Estimates from a network trained on simulations for possibly hypothetical materials (not simulated directly)

With an ML model of the study of adsorption in HSE06 (starting from r²SCAN's structures), we obtain for the (100) surface of CrNiTe2O8 (P21/c) an adsorption energy E_ads of NH3 calculated with the HSE06 hybrid functional of -1.3 eV.
Calculations on Ba on Sr's site in SrCuTeF (P4/nmm) with ML-HSE06 (remark: further charges may be stable) yield a (+/0) donor level above the valence band of 0.0 eV.
With ML-r²SCAN+U, we obtain for cubic Ba2NiRhO6 (Fm-3m) a hole effective mass of 4 m_e.
With ML-r²SCAN0, we obtain for trigonal NaBaScF6 (P-31c) an electronic dielectric constant of 2.0.